Surrogate-model predictions

| Formula | Method | Work of separation [J/m²] |
|---|---|---|
| C2/m Nb2Se(100) on Im-3m V(100) | ML-estimated r2SCAN+rVV10 | 2.93 |
| L12 TmIn3(110)/cubic Laves phase MgCu2(100) interface | ML-estimated r2SCAN+rVV10 | 2.17 |
| cubic NiMnSb(111)/CaF2-type NiSi2(111) interface | ML-estimated r2SCAN+rVV10 | 2.73 |
| hexagonal AuSn(0001)/bcc Cs(110) interface | ML-estimated r2SCAN+rVV10 | 0.93 |
| R-3m Ca2AsI(10-14) on Fm-3m NaI(100) | ML-estimated r2SCAN+rVV10 | 0.62 |
| tetragonal PtS(110)/monoclinic ZrS3(001) interface | ML-estimated r2SCAN+rVV10 | 0.47 |
| P-3m1 BaMg2As2(0001) on Pnma Bi2S3(100) | ML-estimated r2SCAN+rVV10 | 0.49 |
| Fddd TiSi2(010) on P-3m1 PtSe2(0001) | ML-estimated r2SCAN+rVV10 | 0.88 |